Rough figures, taken from calculations and perturbed at random

With approximate HSE06, we obtain for the Mg-on-Al substitution in the first coordination shell of an empty Al lattice site in w-AlN (remark: Mg_Al–v_Al(+2) can rearrange into a lower defect; the host may rearrange around Mg_Al–v_Al(+2); Mg_Al–v_Al can rearrange into a lower defect; v_Al can rearrange into a lower defect) a binding energy of the +2 complex of 0.63 eV. With approximate HSE06, we obtain for the Bi_Si-Se_Si pair in silicon a defect-pair binding energy for Bi_Si(0) + Se_Si(0) → Bi_Si–Se_Si(0) of 0.74 eV. Calculations on the C_O-S_O pair in monoclinic HfO2 (space group P21/c) with approximate HSE06 (remark: a level of C_O–S_O may be missing) yield a binding energy (positive if they attract) (between neutral defects) of 1.42 eV. Calculations on As on N's site next to Sn on Ga's site in wurtzite GaN (space group P63mc) with approximate HSE06 yield a neutral complex dissociation energy of -0.4 eV. With approximate HSE06, we obtain for the Si_Hf-Ta_Hf pair in Hf0.5Zr0.5O2 in hafnia's polar orthorhombic form, with Hf and Zr in alternate (001) planes an equilibrium binding energy at mid-gap of 0.14 eV. Calculations on the Sn_C substitutional defect adjacent to a single N atom replacing C in cubic diamond (C) with approximate HSE06 yield a binding energy in the neutral charge state of 1.49 eV. Calculations on N replacing an O atom next to a P atom occupying a Ge site in quartz-type GeO2 with approximate HSE06 yield a neutral complex dissociation energy of 3.88 eV. With approximate HSE06, we obtain for the H interstitial next to a single Mo vacancy in 2H-MoS2 (space group P63/mmc) a binding energy for v_Mo(-2) + H_i(0) → v_Mo–H_i(-2) of 2.38 eV. Calculations on the F_i-F_i complex in 4H-SiC with approximate HSE06 yield a binding energy (Fermi level at the conduction band's bottom) of -0.48 eV. Calculations on a single H interstitial with Sn at a site normally held by Ga as its nearest neighbour in crystalline InGaZnO4, with Ga and Zn ordered in rows with approximate HSE06 yield a complex binding energy, Sn_Ga(+1) + H_i(+1) → Sn_Ga–H_i(+2) of -0.65 eV. With approximate HSE06, we obtain for Li on Ga's site next to Ti on Ga's site in β-Ga2O3 a neutral complex dissociation energy of 3.49 eV. With approximate HSE06, we obtain for Hf at an Al site next to a missing O atom in corundum (Al2O3) a fixed-charge binding energy (q = -1) of 2.87 eV.